According to ML-DFT-r2SCAN, the point defect v(C)⁰ in monoclinic C₆TaTi₅ [C2/m] has a ΔM_tot per vacancy of -0.001 μB. At the ML-DFT-r2SCAN level, trigonal As₄RuScSrTi₃Zr [P-3] shows a magnitude of the spin polarisation P at the Fermi energy of 1.5 %. According to ML-DFT-r2SCAN, orthorhombic Al₃Ge₃La₂ [Pmmm] has an imaginary part of the dielectric constant at a wavelength of 633 nm of 22.6. At the ML-r2SCAN with HSE06 band edges level, YCu₅ deposited on Si(111), with Zn segregated at the interface (remark: this method failed a lab check) shows a Φ_Bp of 0.73 eV.